Source of all values: a machine-learned model estimating the named method's output, not calculations or measurements. Some random noise has been added.

We report the ML-predicted hybrid DFT (HSE06) binding energy Eb (positive if bound) for neutral defects for a Sc_i-Nb_i pair in wurtzite aluminium nitride as 1.49 eV.
Note on the Pt-Sc pair (Ptᵢ–Scᵢ) in cubic Sc₂O₃: binding energy (positive if they attract) (between neutral defects) with ML-predicted hybrid DFT (HSE06) is 1.8 eV.
As for the oxygen vacancy neighboring calcium replacing copper (VO–CaCu) in cuprite Cu2O, the binding energy (positive if they attract) (between neutral defects) with ML-predicted hybrid DFT (HSE06) comes out at about 0.42 eV.
Checked the ML-predicted hybrid DFT (HSE06) binding energy of the complex (> 0 is attractive) for neutral defects for the complex formed by C at an interstitial site and a substitutional Sb impurity at the Al site (C$_{i}$–Sb$_{Al}$) in θ-aluminum(III) oxide and got 3.5 eV.
In ML-predicted hybrid DFT (HSE06), the binding energy (positive if they attract) (between neutral defects) associated with the fluorine-manganese pair (F_O–Mn_i) in cuprite (Cu2O) is 2.06 eV.
At the ML-predicted hybrid DFT (HSE06) level, the binding energy (positive if they attract) (between neutral defects) for the Re_Hf-Au_Hf complex in monoclinic HfO2 (P21/c, no. 14) is 1.52 eV.
For a substitutional cobalt impurity at the germanium site paired with an iron interstitial defect in α-quartz germania, the Eb (neutral pair from neutral constituents, positive means attraction) at the ML-predicted hybrid DFT (HSE06) level of theory is about 5.1 eV.
ML-predicted hybrid DFT (HSE06) | the (N(S)–Nᵢ) defect complex in zincblende ZnS (#216) | pair binding energy (> 0 is attractive) for neutral pair from neutral constituents | about 3.0 eV
The entry for the W_Ga–W_i pair in zinc-blende GaP records the ML-predicted hybrid DFT (HSE06) binding energy (positive if they attract) (between neutral defects) as about 1.2 eV.
Applied to Sb on Ga's site next to interstitial Zn in wurtzite GaN (P63mc), ML-predicted hybrid DFT (HSE06) gives the binding energy (positive if they attract) (between neutral defects) as -0.18 eV.
